Machine-learning estimates for possibly hypothetical materials:

tetragonal SrAg₂Se₂ (001) surface in #141, from the bulk band edges by ML-r2SCAN+rVV10 -> ionization potential 5.10 eV
orthorhombic SrZnO₂ (100) surface in #63, from the bulk band edges by ML-hybrid DFT (HSE06) -> ionization potential 5.42 eV
Cs2AgAlF6 in R-3m, (01-12) surface, from the bulk band edges by ML-DFT (r2SCAN) -> ionization potential 5.11 eV
monoclinic MgNiGe₂O₆ (100) surface in #15, from the bulk band edges by ML-hybrid DFT (HSE06) -> ionization potential 8.04 eV
barite-type EuSO₄ (110) surface, from the bulk band edges by ML-DFT (r2SCAN) -> ionization potential 3.83 eV
monoclinic Cu(LuF₄)₂ (001) surface in #12, from the bulk band edges by ML-hybrid DFT (HSE06) -> ionization potential 9.63 eV
hexagonal Na₂Si₄O₉ (101̄0) surface in #176, from the bulk band edges by ML-DFT (r2SCAN) -> ionization potential 7.22 eV
monoclinic K₃BaCu₇S₆ (201̄) surface in #12, from the bulk band edges by ML-DFT (r2SCAN) -> ionization potential 3.31 eV
BaTiS4 in C2/c, (10-2) surface, from the bulk band edges by ML-hybrid DFT (HSE06) -> ionization potential 5.40 eV
trigonal Tl₂Cu₄Mo₃S₁₂ (0001) surface in #156, from the bulk band edges by ML-hybrid DFT (HSE06) -> ionization potential 5.36 eV
monoclinic ZnAu₂F₈ (100) surface in #14, from the bulk band edges by ML-hybrid DFT (HSE06) -> ionization potential 10.52 eV
C11H11BrO2 in P-1, (001) surface, from the bulk band edges by ML-DFT (r2SCAN) -> ionization potential 5.43 eV
hexagonal Ag₈Cr₃O₁₂I₂ (112̄0) surface in #176, from the bulk band edges by ML-DFT (r2SCAN) -> ionization potential 6.03 eV
triclinic Hg₃(HTaO₄)(SeO₃)₂·H₂O (011) surface in #2, from the bulk band edges by ML-hybrid DFT (HSE06) -> ionization potential 7.77 eV
GaP in P63mc, (20-23) surface, from the bulk band edges by ML-hybrid DFT (HSE06) -> ionization potential 5.55 eV
SiBr2F2 in C2/c, (110) surface, from the bulk band edges by ML-r2SCAN+rVV10 -> ionization potential 7.93 eV
trigonal LaCoTeO₆ (112̄4) surface in #163, from the bulk band edges by ML-DFT (r2SCAN) -> ionization potential 6.54 eV
Cs2S in Fm-3m, (111) surface, from the bulk band edges by ML-hybrid DFT (HSE06) -> ionization potential 3.03 eV
RbIr2O6 in P-31m, (0001) surface, from the bulk band edges by ML-hybrid DFT (HSE06) -> ionization potential 4.20 eV
ZnTiF5 in C2/c, (11-2) surface, from the bulk band edges by ML-r2SCAN+U -> ionization potential 6.32 eV
monoclinic Sr₅CoO₆ (001) surface in #12, from the bulk band edges by ML-r2SCAN+U -> ionization potential 3.61 eV
monoclinic Sc₂OBr₃ (010) surface in #12, from the bulk band edges by ML-hybrid DFT (HSE06) -> ionization potential 4.63 eV
triclinic Ba₇AlTa₁₆O₄₈ (010) surface in #1, from the bulk band edges by ML-hybrid DFT (HSE06) -> ionization potential 4.14 eV
monoclinic LaTaO₄ (110) surface in #12, from the bulk band edges by ML-hybrid DFT (HSE06) -> ionization potential 6.90 eV